Surrogate-model predictions

Crystal; Case; Functional; Remark; Result
monoclinic hafnium oxide; Ti_Hf-H_i associate; ML-estimated HSE; -; binding energy (positive if they attract) (Ti_Hf(-1) + H_i(+1) → Ti_Hf–H_i(0)) 0.57 eV
3C-silicon carbide; Co_i-Cr_i associate; surrogate HSE; shallow levels aren't counted; transition level above valence band (+2/+1) 1.35 eV